CuAl(11-2) (C2/m) contact on zirconium trisulfide (001) (P2₁/m) by ML-r²SCAN+rVV10 with HSE06 band edges (remark: this method failed a lab check) -> n-type Schottky barrier 0.25 eV